Surrogate-model predictions

According to ML-estimated r2SCAN+rVV10, I4/mmm Gd2BiO2(001) on P-43m Cu3NbSe4(100) (remark: this method failed a lab check: work of separation) has a work of separation of 1.79 J m⁻².
At the ML-estimated r2SCAN+rVV10 level, the cubic ThN(100)/tetragonal RuO2(110) interface shows a work of separation of 4.65 J m⁻².
According to ML-estimated r2SCAN+rVV10, the orthorhombic Pt3Ge2(001)/orthorhombic Y4C5(010) interface has a work of separation of 2.26 J m⁻².
According to ML-estimated r2SCAN+rVV10, the orthorhombic TiB(001)/tetragonal AgGaS2(110) interface (remark: this method failed a lab check: work of separation) has a work of separation of 2.59 J m⁻².
According to ML-estimated r2SCAN+rVV10, the cubic Mo(110)/cubic K2PdCl6(110) interface (remark: this method failed a lab check: work of separation) has a work of separation of 2.15 J m⁻².
At the ML-estimated r2SCAN+rVV10 level, a film of Cu(001) on VB(111) (remark: this method has passed no lab check, and failed one on pairs that react) shows a work of separation of 3.83 J m⁻².
At the ML-estimated r2SCAN+rVV10 level, the hexagonal NbAu2(10-10)/monoclinic ZnV2O6(201) interface (remark: this method failed a lab check: work of separation) shows a work of separation of 3.03 J m⁻².
According to ML-estimated r2SCAN+rVV10, the tetragonal TiAlN2(110) [rock salt (100)]/tetragonal Ba2CaWO6(110) interface (remark: this method failed a lab check: work of separation) has a work of separation of 2.84 J m⁻².
At the ML-estimated r2SCAN+rVV10 level, the tetragonal W5Si3(101)/orthorhombic Nb3B4(001) interface shows a work of separation of 4.49 J m⁻².
At the ML-estimated r2SCAN+rVV10 level, the cubic Mo3Ge(110)/orthorhombic ScSi(010) interface shows a work of separation of 3.69 J m⁻².
At the ML-estimated r2SCAN+rVV10 level, P63/mmc Os(10-11) on P63/mmc Dy(10-10) shows a work of separation of 4.21 J m⁻².
At the ML-estimated r2SCAN+rVV10 level, the monoclinic MoTe2(001)/hexagonal TaB2(10-11) interface shows a work of separation of 0.57 J m⁻².
At the ML-estimated r2SCAN+rVV10 level, the orthorhombic Ti2Se(110)/cubic Ta(110) interface shows a work of separation of 3.65 J m⁻².
According to ML-estimated r2SCAN+rVV10, the hexagonal Zn(0001)/tetragonal RuO2(100) interface has a work of separation of 1.7 J m⁻².
At the ML-estimated r2SCAN+rVV10 level, P-3m1 Hf2N2S(01-11) on I4/mmm BaO2(110) shows a work of separation of 0.59 J m⁻².
According to ML-estimated r2SCAN+rVV10, the cubic YAg(110)/tetragonal Nb3Si(100) interface has a work of separation of 2.76 J m⁻².
According to ML-estimated r2SCAN+rVV10, the cubic Ir3Ge7(110)/cubic LaMg2(110) interface has a work of separation of 2.72 J m⁻².
At the ML-estimated r2SCAN+rVV10 level, the hexagonal Hf(0001)/tetragonal TiSb2(112) interface shows a work of separation of 3.29 J m⁻².
According to ML-estimated r2SCAN+rVV10, the hexagonal Er(0001)/tetragonal BaZrN2(001) interface (remark: this method failed a lab check: work of separation) has a work of separation of 1.4 J m⁻².
At the ML-estimated r2SCAN+rVV10 level, the trigonal HfTe2(0001)/cubic Rh(110) interface shows a work of separation of 1.6 J m⁻².
At the ML-estimated r2SCAN+rVV10 level, I4/mmm ZrAl3(001) on Fm-3m Ba2MgWO6(100) (remark: this method failed a lab check: work of separation) shows a work of separation of 2.33 J m⁻².
At the ML-estimated r2SCAN+rVV10 level, the cubic HoRh(110)/tetragonal Ti3Ge(110) interface shows a work of separation of 2.97 J m⁻².
According to ML-estimated r2SCAN+rVV10, the cubic YMg(110)/cubic SrO(100) interface (remark: this method failed a lab check: work of separation) has a work of separation of 1.01 J m⁻².
At the ML-estimated r2SCAN+rVV10 level, P213 PtAl(110) on I4/mcm Mo5Si3(110) shows a work of separation of 4.03 J m⁻².